Rough figures, taken from calculations and perturbed at random

Mg at the Hf position in monoclinic HfO2 was studied in approximate hybrid DFT (HSE06) (remark: the host may rearrange around Mg_Hf(+1)), where its (+1/0) donor level above the valence band equals -0.08 eV.
Si on C's site next to interstitial F in 4H-SiC (space group P63mc) was studied in approximate hybrid DFT (HSE06), where its (+3/+1) transition level above the valence band equals 0.73 eV.
Within approximate hybrid DFT (HSE06), Cd on Ga's site next to Si on Ga's site in wurtzite GaN (space group P63mc) is found to have a (+1/0) donor level above the valence band of -0.14 eV.
Within approximate hybrid DFT (HSE06), Y at the Al position in wurtzite AlN (space group P63mc, #186) (remark: at or just beyond a band edge in HSE06) is found to have a (0/−1) acceptor level above the valence band of 5.53 eV.
Within approximate hybrid DFT (HSE06), C at the O position paired with F at the O position in bixbyite In2O3 (remark: C_O–F_O(+7) may not be converged; the host may rearrange around C_O–F_O(+5); C_O–F_O(+5) may not be converged) is found to have a (+7/+5) transition level above the valence band of 1.08 eV.
Within approximate hybrid DFT (HSE06), Mg on C's site next to interstitial H in C (space group Fd-3m) is found to have a (+1/0) donor level above the valence band of 1.56 eV.
An oxygen divacancy in monoclinic ZrO2 (space group P21/c, #14) was studied in approximate hybrid DFT (HSE06), where its (0/−1) acceptor level above the valence band equals 4.25 eV.
C at the O position paired with Ta at the Hf position in ordered Hf0.5Zr0.5O2 (space group Pc, #7) (an ordered alloy) was studied in approximate hybrid DFT (HSE06), where its (+3/−1) transition level above the valence band equals 2.9 eV.
Within approximate hybrid DFT (HSE06), Y at the Hf position in zircon-type HfSiO4 is found to have a (0/−1) acceptor level above the valence band of 0.25 eV.
N at the O position paired with N at the O position in alpha-quartz GeO2 (space group P3121, #152) was studied in approximate hybrid DFT (HSE06) (remark: the host may rearrange around N_O–N_O(+2)), where its (+2/+1) double donor level above the valence band equals 1.58 eV.